compound, theory, remark, ideal work of separation (W_sep) [J/m^2]
tetragonal AlInAs2(001) [zincblende (100)] on top of cubic MgSe(100), ML-r2SCAN+rVV10, this method failed a lab check, 0.59
rhombohedral Bi3Se4(0001) on top of hexagonal SrCuAs(0001), ML-r2SCAN+rVV10, this method failed a lab check, 1.11
orthorhombic TiSi(210) on top of X1-La2SiO5(010), ML-r2SCAN+rVV10, this method failed a lab check, 1.06
cubic KMgF3(100) on top of cubic PdCu3(100), ML-r2SCAN+rVV10, this method failed a lab check, 0.77
"β-PbF2(111) on top of orthorhombic Sc2S3(001), fit 2", ML-r2SCAN+rVV10, this method failed a lab check, 0.99
P63/mmc Dy(10-10) on Fd-3m TiW(110) [bcc (110)], ML-r2SCAN+rVV10, this method failed a lab check, 3.07
"α-Bi2Ti4O11(100) on top of cubic SrO(100), fit 2", ML-r2SCAN+rVV10, this method failed a lab check, 0.72
tetragonal Sr2ZnN2(001) on top of TiO2(110) [P42/mnm], ML-r2SCAN+rVV10, this method failed a lab check, 1.03
tetragonal TeO2(110) on top of rhombohedral Bi2Se3(0001), ML-r2SCAN+rVV10, this method failed a lab check, 0.22
cubic CoSi(111) on top of tetragonal LaCuOSe(102), ML-r2SCAN+rVV10, this method failed a lab check, 1.85
"rhombohedral Fe2O3(0001) on top of hexagonal AlN(0001)A, fit 2", ML-r2SCAN+rVV10, this method failed a lab check, 3.79
P-31c Ti6O(0001) on I-42d AgAlS2(110), ML-r2SCAN+rVV10, this method failed a lab check, 2.65
"SiC(110) [F-43m] on top of rhombohedral MoS2(0001), fit 2", ML-r2SCAN+rVV10, this method failed a lab check, 0.39
orthorhombic MgTe2O5(110) on top of tetragonal Sr3Ti2O7(001), ML-r2SCAN+rVV10, this method failed a lab check, 0.83
P63/mmc MoTe2(0001) on P-6m2 MoC(11-20), ML-r2SCAN+rVV10, this method failed a lab check, 1.09
CsCl-type PrHg(100) on top of cubic ScAuSn(110), ML-r2SCAN+rVV10, this method failed a lab check, 2.30
cubic PdCu3(100) on top of tetragonal TaTe4(100), ML-r2SCAN+rVV10, this method failed a lab check, 1.48
P-62m NaO(10-10) on F-43m TiPtSn(100), ML-r2SCAN+rVV10, this method failed a lab check, 2.42
I-42d CuBS2(110) on P63mc MgTe(10-10), ML-r2SCAN+rVV10, this method failed a lab check, 0.27
hexagonal AuSn(10-10) on top of monoclinic ZrO2(110), ML-r2SCAN+rVV10, this method failed a lab check, 0.77
"rhombohedral Al2O3(0001) on top of orthorhombic BaTiO3(100), fit 3", ML-r2SCAN+rVV10, this method failed a lab check, 2.07
hexagonal InN(0001)A on top of columbite MgNb2O6(100), ML-r2SCAN+rVV10, this method failed a lab check, 2.08
fcc Al(100) on top of orthorhombic Ca3VN3(100), ML-r2SCAN+rVV10, this method failed a lab check, 1.24
cubic HfB12(100) on top of pyrite-type RuTe2(100), ML-r2SCAN+rVV10, this method failed a lab check, 1.59
Cu3Au-type PaIr3(111) on top of trigonal SnSe2(0001), ML-r2SCAN+rVV10, this method failed a lab check, 2.13
hexagonal Ru(0001) on top of hexagonal ZnS(10-10), ML-r2SCAN+rVV10, this method failed a lab check, 1.81
P42/mnm FeGa3(001) on Fdd2 PtF4(100), ML-r2SCAN+rVV10, this method failed a lab check, 3.45
"orthorhombic Sr2Si(100) on top of rhombohedral Al2O3(01-12), fit 2", ML-r2SCAN+rVV10, this method failed a lab check, 0.97
"R-3m B6As(01-12) on Pnma La2TiO5(100), fit 2", ML-r2SCAN+rVV10, this method failed a lab check, 2.19
Cmce P(010) on I4/mmm Sr3Ti2O7(001), ML-r2SCAN+rVV10, this method failed a lab check, 0.40
rock-salt NaI(110) on top of stannite Ag2ZnSnS4(001), ML-r2SCAN+rVV10, this method failed a lab check, 0.41
hexagonal Co(0001) on top of cubic Si(110), ML-r2SCAN+rVV10, this method failed a lab check, 3.61